- Zn4Ni4Sc3 (P4/mbm): ML-r²SCAN zero-point vibrational energy (ZPVE) 30.6 meV/atom
- Ca2BF7 (C2/c): ML-r²SCAN zero-point vibrational energy (ZPVE) 67.1 meV/atom
- NbCoSn2O6 (Fm-3m): ML-r2SCAN+U zero-point vibrational energy (ZPVE) 55.1 meV/atom
- V2O5 (Cmcm): ML-r²SCAN zero-point vibrational energy (ZPVE) 78 meV/atom